| compound | symmetry | functional | average electron effective mass [m₀] |
|---|---|---|---|
| orthorhombic SrLu$_{2}$S$_{4}$ | Pnma, #62 | ML-DFT-r2SCAN | 0.51 |